# Values estimated by a neural network for possibly hypothetical materials (not first-principles results)

We ran ML-r2SCAN+U+rVV10 on PbMgMnCl6 (space group P-31c, no. 163) and found that its electron density-of-states effective mass is 3.1 m_0. When RbNaHfCl6 (space group P-31c) is calculated with ML-r2SCAN+rVV10, the electron density-of-states effective mass is 16.2 m_0. We ran ML-r2SCAN+rVV10 on BiGaS3 (space group P21/m) and found that its electron density-of-states effective mass is 0.69 m_0. When PtSb2F8 (space group P21/c, no. 14) is calculated with ML-r2SCAN+U, the electron density-of-states effective mass is 7.1 m_0.